# Approximate values from a learned model for known or invented materials

rhombohedral ordered Hg₀.₅Cd₀.₅O (R3̄m), lanthanum incorporated on the mercury sublattice
functional: ML-HSE06
remark: further charges may be stable
ε(+1/0) − Ev: 1.67 eV

β-Al₁.₂₅In₀.₅Ga₀.₂₅O₃/β-(Al₀.₇₅Ga₀.₂₅)₂O₃ heterostructure on a (010) β-Al₁.₂₅In₀.₂₅Ga₀.₅O₃ substrate
functional: an ML model of a dielectric-dependent hybrid + spin-orbit coupling
remark: this method failed a lab check
VBO (β-Al₁.₂₅In₀.₅Ga₀.₂₅O₃ relative to β-Al₁.₅Ga₀.₅O₃): 0.03 eV

Tl3AsSe3 (R3m)
functional: ML-r2SCAN+rVV10
remark: without LO-TO splitting
maximum zone-center phonon frequency (no LO-TO splitting): 245 1/cm

Eu7Er8TiTe16 (R-3m)
functional: ML-r2SCAN+rVV10
ΔEf: -1.66 eV per atom

amorphous Te-Se-Ge (24 at.% Se and 4 at.% Ge, balance Te)
functional: ML-r2SCAN with HSE06's shift
remark: a learned potential made the glass; this method failed a lab check
predicted Tauc optical gap: 0.60 eV

tetragonal InGaAs₂ (001) [zincblende (100)]/SiSn (110) (F4̄3m)
functional: ML-r2SCAN+rVV10
remark: this method failed a lab check
work of interfacial separation: 1.30 J/m²

tetragonal CoAg₈ (I4/mmm)
functional: ML-r²SCAN
remark: without LO-TO splitting
maximum zone-center phonon frequency (no LO-TO splitting): 187 1/cm

monoclinic TlV₃O₈ (P2₁/m)
functional: ML-r2SCAN+rVV10
bulk elastic modulus: 42.2 GPa